Task: estimate the ML-r²SCAN+rVV10 result for tetragonal Cu$_2$ZnAsSe$_4$ (I$\bar{4}$).
Answer: shear modulus 16.9 GPa

Task: estimate the ML-r2SCAN meta-GGA result for GePO3N (P1).
Answer: shear modulus 36.2 GPa